Source of all values: a machine-learned model estimating the named method's output, not calculations or measurements. Some random noise has been added.

Going by ML-predicted HSE06, the binding energy (separated minus paired, all defects neutral) for the nearest-neighbour configuration of Al on a host lattice site and Sn occupying one Ge site in germanium should be 0.2 eV.
Applied to Na at an interstitial site in the first coordination shell of Ni substituting for Ge in SiGe, ordered as zinc blende (the real alloy is random), ML-predicted HSE06 gives the association energy (energy released on pairing, with all species neutral) as about 1.2 eV.
Method: ML-predicted HSE06; property: defect-defect binding energy; structure: an interstitial Cr atom directly beside the Al interstitial in SiGe (remark: all defects neutral); value: 1.1 eV.
For a single Cr atom replacing Si paired with substitutional In on the Ge site at nearest-neighbour distance in SiGe (remark: all defects neutral), the binding energy expected from ML-predicted HSE06 is about 0.31 eV.
Turning to Li at a site normally held by Si as a nearest neighbour of O on the Ge sublattice in SiGe (F-43m) (remark: all defects neutral), the ML-predicted HSE06 binding energy amounts to 2.6 eV.
In the case of silicon containing a single Ti interstitial attached to the dopant-decorated vacancy P3V (remark: all defects neutral), the binding energy of the added interstitial from ML-predicted HSE06 is 2.7 eV.
ML-predicted HSE06 puts the capture energy (drop in energy on adding one neutral interstitial to the neutral cluster) for the defect in Ge made by adding the Co interstitial to a cluster of two S substituted next to a vacancy at 2.68 eV.
Applied to the defect in germanium made by adding a single Nb interstitial to a single Si2V defect, ML-predicted HSE06 gives the attachment energy (one extra neutral interstitial joining a neutral cluster, positive if bound) as 3.5 eV.
In this work, the sequential binding energy (energy with which the preformed neutral cluster holds one further neutral interstitial) for the defect in silicon made by adding Cu at an interstitial site to a vacancy decorated with four Se on adjacent substitutional sites at the ML-predicted HSE06 level is 1.1 eV.
Evaluating the capture energy (drop in energy on adding one neutral interstitial to the neutral cluster) for one Ag atom in an interstitial position added to a dopant-vacancy complex of composition PV in Si (Fd-3m) with ML-predicted HSE06 gives about 4.4 eV.
Here the binding energy (separated minus paired, all defects neutral) for Cr occupying one Si site in the first coordination shell of the Ni interstitial in SiGe is given by ML-predicted HSE06 as 1.7 eV.
ML-predicted HSE06 trap binding energy (last interstitial only, all species neutral, positive if trapped) for the H_i defect bound to the dopant-decorated vacancy B2V in silicon: about 3.0 eV.
